Estimates for ideal, clean interfaces

With ML-estimated r2SCAN+rVV10, we obtain for P212121 BeO2H2(001) on Pm-3m CsHgF3(100) a work of separation of 1.35 J/m².
Calculations on tetragonal Nb3Si(110) covered by cubic Au(110) with ML-estimated r2SCAN+rVV10 yield a work of separation of 3.84 J/m².
With ML-estimated r2SCAN+rVV10, we obtain for hexagonal NbAu2(10-11) covered by rhombohedral NiS(02-21) a work of separation of 2.3 J/m².
With ML-estimated r2SCAN+rVV10, we obtain for orthorhombic Cu2GeTe3(121) covered by cubic SrTl(111) a work of separation of 1.95 J/m².
With ML-estimated r2SCAN+rVV10, we obtain for Fm-3m ScS(100) on P-6m2 TaN(10-11) a work of separation of 2.84 J/m².
With ML-estimated r2SCAN+rVV10, we obtain for tetragonal V8N(110) covered by orthorhombic CaAg(111) a work of separation of 2.26 J/m².
With ML-estimated r2SCAN+rVV10, we obtain for cubic NbN(100) covered by tetragonal NbP(101) a work of separation of 2.31 J/m².
Calculations on orthorhombic Sr3Sn2O7(100) covered by cubic Co2MnSi(110) with ML-estimated r2SCAN+rVV10 (remark: this method failed a lab check: work of separation) yield a work of separation of 0.82 J/m².
With ML-estimated r2SCAN+rVV10, we obtain for tetragonal BaTiO3(100) covered by trigonal SrZn2P2(0001) a work of separation of 0.89 J/m².
Calculations on hexagonal BeO(10-10) covered by orthorhombic BeO2H2(101) with ML-estimated r2SCAN+rVV10 yield a work of separation of 1.09 J/m².
With ML-estimated r2SCAN+rVV10, we obtain for cubic Fe(110) covered by monoclinic Pt6Si5(001) a work of separation of 4.4 J/m².
With ML-estimated r2SCAN+rVV10, we obtain for cubic Ge(100) covered by cubic CuS2(100) (remark: this method failed a lab check: work of separation) a work of separation of 1.08 J/m².